A fitted model's guesses for known or invented materials (not calculations).

Calculations on Y₂NiRhAl₄ [Amm2, No. 38] with ML-DFT (r2SCAN) yield an ε′(633 nm) of -1.8. Calculations on Au5Fe2Ga2 [C2/m] with ML-DFT (r2SCAN) yield an unscreened Drude plasma energy of 4.74 eV. With ML-r2SCAN+U, we obtain for Fe2SnF8 [I-42m] a splitting between the top valence band and the next same-spin band of 0.871 eV. With ML-DFT (r2SCAN), we obtain for Dy₈Mn₂Ga₃CoSi₄ [P2₁, No. 4] a stabilisation energy of the electron polaron of 33 meV.